README: all listed values are machine-learned estimates of what the stated method would give and should not be cited as calculations or measurements. Some random noise has been added.

Estimated HSE06 | an interstitial Cu atom as a nearest neighbour of one Nb atom in place of a host Ga atom in In0.5Ga0.5As, with In and Ga in alternate (001) planes (the real alloy is mostly random) | neutral-pair binding energy (positive when the pair is more stable than its separate neutral parts) | 0.70 eV
Evaluating the binding energy (drop in energy from two distant neutral defects to one neutral pair) for hafnon, HfSiO4 with Ag at a site normally held by Hf sitting right next to a single Mn interstitial with estimated HSE06 gives 6.6 eV.
Modelling the 1NN complex of a single Ca vacancy with one Ru atom in an interstitial position in CaF2 with estimated HSE06, one finds that the pair binding energy (energy of the isolated neutral defects minus that of the neutral pair) is 9.8 eV.
The value we adopt for the estimated HSE06 pair binding energy of one Cr atom in an interstitial position in the first coordination shell of O at an interstitial site in wurtzite BeO (remark: all defects neutral) is 4.93 eV.
In the case of one Ba atom in place of a host Zr atom and substitutional Sb on the Hf site on neighbouring sites in HfZrO4 (Pc) (remark: all defects neutral), the pairwise binding energy from estimated HSE06 is 4.3 eV.
Estimated HSE06 binding energy (cost of moving the two defects far apart, all species neutral) for the Na-on-B substitution as a nearest neighbour of substitutional Ge on the B site in zinc-blende BAs: about 1.71 eV.
The defect-defect binding energy obtained with estimated HSE06 for substitutional Re on the Ti site directly beside the Pd_Ti substitutional defect in SrTiO3 (I4/mcm) (remark: all defects neutral) is 1.2 eV.
[estimated HSE06] The pair binding energy (neutral charge states, negative if unbound) for interstitial W next to the Zn interstitial in wurtzite BeO is 0.13 eV.
Estimated HSE06 neutral-state binding energy for the 1NN complex of one Cr atom in place of a host Zn atom with a vacancy on the Zn sublattice in zinc-blende ZnS: about 3.75 eV.
Entry for a complex of the Cl_N substitutional defect and one W atom in an interstitial position at nearest-neighbour separation in BN (F-43m) (remark: all defects neutral): estimated HSE06 defect-pair binding energy = 1.6 eV.
The estimated HSE06 binding energy (separated minus paired, all defects neutral) for Ti at a site normally held by Si adjacent to a single Cu interstitial in HfSiO4 (I41/amd) is 0.7 eV.
Within the estimated HSE06 approximation, the neutral complex binding energy for the S adatom and one N atom in place of a host Se atom in adjacent positions in the monolayer WSe2 lattice takes the value 1.8 eV.
With the estimated HSE06 functional, the neutral binding energy (referenced to the two isolated neutral defects, positive if pairing is favoured) for a single Ge atom replacing Si adjacent to Te substituting for O in orthorhombic Si2N2O works out to about 1.2 eV.
According to estimated HSE06, the defect-pair binding energy for the H interstitial taken up by the V_O defect in bixbyite Sc2O3 (remark: all defects neutral) equals 3.37 eV.
We report the estimated HSE06 binding energy (separated minus paired, all defects neutral) for a vacancy on the Ga sublattice as a nearest neighbour of substitutional Sr on the In site in InGaZnO4 (P2/m) as -0.35 eV.
Note that the estimated HSE06 binding energy (separated minus paired, all defects neutral) for a single As atom replacing C adjacent to Cu at an interstitial site in C is about 1.0 eV.
